Fr2IrF8 [C2/m]
functional: ML-r2SCAN shifted to the HSE06 gap
long-wavelength index of refraction: 1.57

Cs1 F10 Fe3 Zn1 [P$\bar{1}$]
functional: ML-r2SCAN+U shifted to the HSE06 gap
long-wavelength index of refraction: 1.57